Estimated by a model fitted to DFT

formula & functional & remark & work of separation [J/m²] \\
\hline
tetragonal praseodymium oxytelluride (103)/monoclinic zirconium trisulfide (001) junction & ML-predicted r2SCAN+rVV10 & - & 0.54 \\
α-Ta(110)/cubic lithium chloride (100) junction & ML-predicted r2SCAN+rVV10 & this method failed a lab check: work of separation & 0.4 \\
cubic SrHg(110)/titanium dioxide (112) [I41/amd] junction & ML-predicted r2SCAN+rVV10 & this method failed a lab check: work of separation & 1.16 \\
fcc gold(110)/cubic barium stannate (110) junction & ML-predicted r2SCAN+rVV10 & this method failed a lab check: work of separation & 1.24 \\
tetragonal Hf2Ge(112)/tetragonal cobalt distannide (110) junction & ML-predicted r2SCAN+rVV10 & - & 3 \\
cadmium(0001) coating on α-MoB-structured molybdenum monoboride (112) & ML-predicted r2SCAN+rVV10 & this method has passed no lab check, and failed one on pairs that react & 1.86 \\
rhombohedral bismuth(0001)/tetragonal silver tetrafluoroaurate (112) junction & ML-predicted r2SCAN+rVV10 & this method failed a lab check: work of separation & 0.66 \\
cubic ZrRu(100)/tin selenide (100) [Pnma] junction & ML-predicted r2SCAN+rVV10 & this method failed a lab check: work of separation & 2.61 \\